Estimates, from a fitted model

Columns: ML-estimated bandgap [eV]; ML-estimated characteristic Debye temperature [K]; ML-estimated Young's modulus [GPa]; ML-estimated volume per atom V₀ [Å³/atom]; ML-estimated bulk modulus [gigapascals]
Lu$_{0.6}$Al$_{0.4}$Y$_7$O$_{12}$ = 5.96, 490, 180, 14.46, 151
Tl$_{1.6}$Ag$_{0.4}$ZnSnSe$_4$ = 1.32, 163, 36.5, 27.6, 26.9
MnPSe2I = 2.14, 168, 33.7, 26.8, 26.2
Y4GaSbSe9 = 1.44, 241, 70, 24.6, 57
Bi$_{0.62}$Sb$_{1.38}$Te$_3$ = 0.16, 165, 49.2, 32.4, 38.5
Fe0.77Zn0.23SiN2 = 2.64, 685, 254, 10.58, 197
EuBiMo2O9 = 3.06, 314, 91, 14.67, 75
Ba$_2$IOF = 4.68, 178, 42.9, 26.7, 37.0
Cs2AgBi0.2Sb0.8Br6 = 2.14, 139, 23.2, 35.8, 22.8
Rb$_2$ZnSn$_3$S$_8$ = 2.62, 200, 31.7, 27.6, 23.1
NiS$_{1.8624}$B$_{0.0576}$ = 0.60, 392, 120, 15.70, 85
Cs$_2$TeWO$_6$ = 3.85, 197, 43.2, 18.96, 31.5
Ag$_3$NbO$_{3.24}$Se$_{0.76}$ = 2.02, 204, 49.4, 16.56, 62
Zn$_3$Te$_2$Cl$_2$ = 2.80, 189, 38.8, 26.2, 31.8
Mo0.71W0.29Te2 = 0.53, 175, 61, 25.2, 36.3
Sr$_{1.55}$Ba$_{3.45}$Si$_3$ = 0.64, 193, 41.4, 35.1, 30.3